Estimates, from a fitted model

For each compound: ML-estimated second-order elastic constant C11 [GPa]; ML-estimated volume per atom [Å³]; ML-estimated formation energy [eV/atom]
Sn3Ca8Ge7 is 90 25.5 -0.61
Ta1.13Mn1.87 is 280 13.64 -0.16
Tl0.98Al0.02 is 39 28.6 0.00
Pb3Ta2MgO9 is 170 13.38 -2.37
Ho0.05Zr0.95 is 130 23.7 -0.07
Ca3YNbO7 is 210 13.27 -3.41
V2Al18Sc3 is 180 16.53 -0.34
PF3 (phosphorus(III) fluoride) is 9 17.53 -2.43
GaCo1.5Cu1.5O0.396 is 210 11.80 -0.28
hexagonal AsGe5Mn6Tm (space group P6/mmm, No. 191) is 230 14.89 -0.36
ZnB2O4 is 310 8.74 -2.52
Gd0.4Sm0.6Co3Ni2 is 190 14.16 -0.20
VGaO4 is 220 11.91 -2.29
PbMg0.42Nb0.58O3 is 160 13.14 -2.27
rhombohedral PbBrN (space group R-3m, No. 166) is 57 23.6 -0.19
Al3Sb7 is 80 27.8 -0.17